compound & space group & case & functional & surface energy [J/m²] \\
\hline
MoIr2Al8 & Immm, no. 71 & (001)-oriented surface & ML-DFT-r2SCAN & 1.73 \\
Mg2Mo5Ge & Cmmm & (111) surface & ML-DFT-r2SCAN & 2.03 \\